Compound; Symmetry; Theory; Result
Li8P2Se; Immm; ML-r²SCAN; mh* 0.68 m_0
film of monoclinic SrAl4O7(001) on cubic MgS(100); -; ML-r2SCAN+rVV10 with HSE06 band edges; barrier height for holes going from the film to the substrate -1.44 eV